{"compound": "silver tellurite", "space_group": "P21/c, No. 14", "method": "ML-DFT-r2SCAN", "SOC-corrected formation energy [eV/atom]": -0.6}
{"compound": "La2ZnPtO6", "space_group": "P21/c", "method": "ML-r2SCAN+U", "vibrational contribution to the free energy at 100 K [meV atom⁻¹]": 54}
{"compound": "Ta5Ni6Ag", "space_group": "Immm", "method": "ML-DFT-r2SCAN", "real part of the relative permittivity at 633 nm": -1}
{"compound": "Cd2OTe", "space_group": "I-42d, No. 122", "system": "at T = 300 K", "method": "ML-DFT-r2SCAN", "specific-heat-weighted anharmonic phonon linewidth in percent of frequency": 2.5}